Estimates, from a fitted model

For each compound: ML-estimated room-temperature thermal conductivity [W/mK]; ML-estimated Debye θ [K]
BiCeSe2O | 0.8 196
MnS3F (space group R-3) | 2.2 273
Al2Mg3Ge3O12 | 4.3 665
CoRbI2Br | 0.66 121
Pt0.1875Pd0.0625PbS2 | 1.0 183
AgPrP2 | 13 323
ScSr2BO6 (space group P2_1/c) | 3.5 489
Be0.38Cd0.62Te | 2.2 195
Ti0.3Hf2.7Ni3Sb4 | 2.6 309
Bi4SrSe7 | 0.74 177
Na3I2Br | 1.2 178
CaO2 | 5.5 556
AgFeSO | 3.6 238
Ce0.9La0.1O1.885 | 7.9 447
RuIr2 | 120 457
InGa3P4 | 19 398
Br5FeH2OK2 | 0.9 157
GaCr5S8 | 2.4 373
K2Pb(LiO)6 | 2.8 468
Ag7CsTe4 | 0.19 137
CuSbSBr2 | 0.78 189
MgBi2Se4 | 0.9 192
Ba0.3Mn0.7Br2 | 0.8 149
Ge4S3 | 1.8 257
CuTbSH3Se7 | 1.0 198
NbAl0.2Cu1.8 | 26 363
Sc0.57Yb1.43Si2O7 | 3.9 528
CeO | 15 386
CuIr2Te0.03S3.97 | 5.0 263
K0.4Rb0.6Zn4P3 | 1.9 297
Ca1.008Mg0.984Fe0.005Mn0.003Si0.3C1.7O6 | 4.7 580
CuPtS2 | 6.8 255